Approximate values from a learned model for possibly hypothetical materials.

Formula, Symmetry, Case, Functional, Result
CuTa2B6, R-3m, (10-11) slab, ML-r²SCAN, work function φ 4.7 eV
Ag18Sc5IrSe18, P1, -, ML-r2SCAN+rVV10, formation energy from the elements -0.6 eV/atom